tetragonal beryllium tin arsenide (BeSnAs2) (space group #122), As_i, under the most favorable growth conditions for the defect by ML-r2SCAN with HSE06 band edges (remark: further charges may be stable) => formation energy with Fermi level in mid gap 3.3 eV
orthorhombic AgVO3·H2O (space group #62), Ni_V, under the most favorable growth conditions for the defect by ML-r2SCAN+rVV10 with HSE06 band edges (remark: further charges may be stable) => formation energy with Fermi level in mid gap 2.9 eV
orthorhombic magnesium zinc oxide (MgZnO2) (space group #26), Be_Zn, under the most favorable growth conditions for the defect by ML-r2SCAN with HSE06 band edges (remark: further charges may be stable) => formation energy with Fermi level in mid gap 0.6 eV
tetragonal magnesium cadmium selenide (Mg2Cd3Se5) (space group #119), Fe_Mg by an ML model of the study of a defect (r2SCAN+rVV10, against HSE06's band edges, with one trapped carrier's self-interaction removed) (remark: further charges may be stable) => defect's formation energy in mid-gap, under the growth that favours it 0.2 eV
monoclinic CaH2As2O7 (space group #15), Cl_O, under the most favorable growth conditions for the defect by ML-r2SCAN with HSE06 band edges (remark: further charges may be stable) => formation energy with Fermi level in mid gap 1.5 eV
SbB2O2F5 (space group P1), F vacancy, in the growth that favours it most by ML-r2SCAN with HSE06 band edges (remark: further charges may be stable) => formation energy with Fermi level in mid gap 1.3 eV
Bi2Ge3O9 (space group P63/m), Ce on Bi's site, in the growth that favours it most by ML-r2SCAN with HSE06 band edges (remark: further charges may be stable) => formation energy with Fermi level in mid gap 0.8 eV
monoclinic copper zinc gallium selenide (CuZnGaSe3) (space group #8), H_i, under the most favorable growth conditions for the defect by ML-r2SCAN with HSE06 band edges (remark: further charges may be stable) => formation energy with Fermi level in mid gap 1.8 eV
orthorhombic strontium tin telluride (Sr2SnTe4) (space group #40), Li_Sr, under the most favorable growth conditions for the defect by ML-r2SCAN+rVV10 with HSE06 band edges (remark: further charges may be stable) => formation energy with Fermi level in mid gap 0.6 eV
monoclinic ZnCu2GeTe3S (space group #8), vanadium substituting for Zn, under the most favorable growth conditions for the defect by ML-r2SCAN+rVV10 with HSE06 band edges (remark: further charges may be stable) => formation energy with Fermi level in mid gap 1.3 eV
tetragonal CdSnP2 (cadmium tin phosphide) (space group #122), Va_Cd, under the most favorable growth conditions for the defect by ML-r2SCAN with HSE06 band edges (remark: further charges may be stable) => formation energy with Fermi level in mid gap 2.1 eV
rhombohedral TiS2 (titanium disulfide) (space group #166), Mg_i by an ML model of the study of a defect (r2SCAN+rVV10, against HSE06's band edges) (remark: further charges may be stable) => defect's formation energy in mid-gap, under the growth that favours it 0.4 eV